monoclinic Cu2 S1 Se3 Y2 (#5), Y_Cu defect, at the chemical potential limit most favorable to the defect / ML-r2SCAN with HSE06 band edges (remark: further charges may be stable) / formation energy for EF in the middle of the band gap 2.93 eV
rhombohedral Ca1 H1 In1 O1 Se2 (#166) / ML-HSE06+D3 / formation enthalpy -1.41 eV atom⁻¹
Rb2K2ZrPo4 (P-4) / ML-DFT-r2SCAN / estimated electronic band gap 2.04 eV
a-Si30.5La3.4O66.1 / ML-DFT-HSE06 (remark: a learned potential made the glass) / estimated electronic gap counting tail states 6.02 eV
tetragonal Ag9 Ga2 Zn1 (#123) / ML-DFT-r2SCAN / estimated electronic band gap 0.00 eV
monoclinic Be1 O5 Zn4 (#4) / ML-DFT-r2SCAN / formation enthalpy -1.88 eV atom⁻¹
Mg2GaAlO5 (Cc) / ML-DFT-HSE06 / estimated electronic band gap 5.09 eV
monoclinic Bi1 Cr1 Cs4 La2 S8 (#3) / ML-r2SCAN+rVV10 / shear modulus μ 20.1 GPa
amorphous Sc56Ti44 oxide / ML-r2SCAN+rVV10 (remark: a learned potential made the glass) / ΔEf -3.58 eV atom⁻¹
hexagonal Ba1 In2 O1 Sr1 Zn2 (#194), Va_Ba (q = 0) defect, Ba-rich regime / ML-r2SCAN+rVV10 / energy of formation 3.68 eV
Zr2Cu on gallium arsenide (110) / ML-DFT-r2SCAN / specific interfacial energy -0.83 J/m^2
P-4m2 InGaAs2(100) [zincblende (110)] on Pm-3m LaAlO3(110) / ML-r2SCAN+rVV10 with HSE06 band edges / valence band discontinuity ΔEv (positive if higher in InGaAs2) 3.40 eV
tetragonal Al4 Ga2 La1 Rh1 (#123), (100) surface plane / an ML model of the study of adsorption in HSE06+D4 (starting from r2SCAN's structures) / energy of adsorption of hydrogen from D4-corrected HSE06 -0.67 eV
CdS1−xSex (x = 0.1875)/In0.6875Ga0.3125As0.375P0.625 interface grown on InP(001) / ML-HSE06 with spin–orbit coupling (remark: this method failed a lab check) / conduction band discontinuity ΔEc (positive if higher in In0.6875Ga0.3125As0.375P0.625) 0.13 eV
cubic Zn (zinc metal) (#229), single tin impurity atom / ML-DFT-r2SCAN / ΔH_sol (elemental solute reference) 0.88 eV
Zn4OSe3 (R3m), (11-20) surface, from the bulk band edges / ML-r2SCAN+rVV10 / ionization energy 5.71 eV